Estimates, from a fitted model

ML-estimated bandgap [eV]:
Sr2NdPO6 = 5.70
Ga0.01Si0.99 = 1.16
P21/c CoCl6C4O6 = 4.04
La2CrCuSe5 = 0.89
La3CuSnTe0.05Se6.95 = 1.74
YS6AgAs2 = 1.84
P1 NaRbCO3 = 5.84
Pb0.97Sr0.03O = 2.35